Rough figures, taken from calculations and perturbed at random

## ferroelectric orthorhombic hafnium dioxide, substitutional La on the Hf site neighboring substitutional F on the O site (La_Hf–F_O)
approximate HSE06 hybrid DFT results
remark: the host may rearrange around F_O–La_Hf(+2)
transition level above valence band (+2/+1): 0.51 eV

## m-zirconium oxide, substitutional N on the O site neighboring substitutional Ca on the Zr site (N_O–Ca_Zr)
approximate HSE06 hybrid DFT results
remark: Ca_Zr–N_O(+5) may not be converged
transition level above valence band (+5/+3): 0.41 eV

## C-type yttrium(III) oxide, substitutional N on the O site neighboring substitutional Ge on the Y site (N_O–Ge_Y)
approximate HSE06 hybrid DFT results
remark: some electrons of Ge_Y–N_O(-3) may be the host's own
transition level above valence band (-2/-3): 5.15 eV

## HfZrO4 (hafnium zirconate) (Pc, no. 7), substitutional W on the Hf site neighboring substitutional C on the O site (W_Hf–C_O), an ordered alloy
approximate HSE06 hybrid DFT results
remark: some electrons of C_O–W_Hf(-4) may be the host's own; some electrons of C_O–W_Hf(-5) may be the host's own
transition level above valence band (-4/-5): 5.34 eV

## wurtzite GaN (P63mc), Be on Ga's site next to Fe on Ga's site
approximate HSE06 hybrid DFT results
transition level above valence band (+1/0): -0.19 eV

## Si2N2O (disilicon dinitride oxide) (Cmc2_1, no. 36), vacant O site neighboring antisite N on the O sublattice (Va_O–N_O)
approximate HSE06 hybrid DFT results
transition level above valence band (0/-1): 1.81 eV

## monoclinic gallia, substitutional Fe on the Ga site neighboring substitutional C on the O site (Fe_Ga–C_O)
approximate HSE06 hybrid DFT results
transition level above valence band (+3/+1): 2.54 eV

## hexagonal boron nitride, substitutional Si on the B site neighboring substitutional Mg on the B site (Si_B–Mg_B)
approximate HSE06 hybrid DFT results
transition level above valence band (+1/0): 1.4 eV

## wurtzite aluminium nitride (P6_3mc, no. 186), substitutional Zr on the Al site neighboring substitutional S on the N site (Zr_Al–S_N)
approximate HSE06 hybrid DFT results
transition level above valence band (0/-1): 5.12 eV

## bixbyite indium sesquioxide, substitutional N on the O site neighboring substitutional Mg on the In site (N_O–Mg_In)
approximate HSE06 hybrid DFT results
transition level above valence band (+1/-1): 2.82 eV

## InGaZnO4 (indium gallium zinc oxide) (P2/m, no. 10), substitutional Sn on the In site neighboring substitutional N on the O site (Sn_In–N_O), an ordered alloy
approximate HSE06 hybrid DFT results
remark: N_O–Sn_In(+5) may not be converged
transition level above valence band (+5/+1): 0.73 eV

## sapphire (aluminium oxide), O interstitial neighboring substitutional Ga on the Al site (O_i–Ga_Al)
approximate HSE06 hybrid DFT results
remark: the host may rearrange around Ga_Al–O_i(+2)
transition level above valence band (+2/+1): 0.27 eV

## 4H-carborundum, vacant C site neighboring substitutional vanadium on the Si site
approximate HSE06 hybrid DFT results
transition level above valence band (+2/+1): -0.13 eV

## MgO (Fm-3m), Ga on Mg's site next to Sc on Mg's site
approximate HSE06 hybrid DFT results
transition level above valence band (+2/0): 5.31 eV

## diamond cubic Si (Fd-3m), Zn on Si's site next to interstitial Si
approximate HSE06 hybrid DFT results
remark: Zn_Si–Si_i(+2) has rearranged away from the named sites; Zn_Si–Si_i(+1) has rearranged away from the named sites
transition level above valence band (+2/+1): 0.39 eV

## anatase TiO2 (I41/amd), N on O's site next to N on O's site
approximate HSE06 hybrid DFT results
remark: N_O–N_O(+8) has rearranged away from the named sites; N_O–N_O(+8) may not be converged; N_O–N_O(+6) may not be converged; a level of N_O–N_O may be missing
transition level above valence band (+8/+6): 0.3 eV